Estimates, from a fitted model

Columns: ML-estimated electron effective mass [m₀]; ML-estimated zero-frequency dielectric constant; ML-estimated bulk modulus B [GPa]; ML-estimated bandgap [eV]; ML-estimated heat of formation [eV atom⁻¹]
MgSnP2: 0.171, 10.8, 63, 1.92, -0.42
MgAl<sub>2</sub>Te<sub>4</sub>: 0.392, 9.3, 32, 2.67, -0.75
CoSb<sub>2.99</sub>Te<sub>0.01</sub>: 0.52, 31.6, 100, 0.26, -0.17
Ce2SnTe5: 0.92, 26.8, 48, 0.40, -1.21
MgP<sub>2</sub>: 0.70, 9.0, 51, 2.12, -0.53
BeBr1.8I0.2: 0.59, 4.55, 13, 5.97, -1.16
ReNH<sub>4</sub>: 0.99, 7.7, 34, 3.46, -0.15
Ba<sub>3</sub>Sb<sub>4</sub> (space group Fdd2, no. 43): 0.53, 18.8, 33, 0.37, -1.02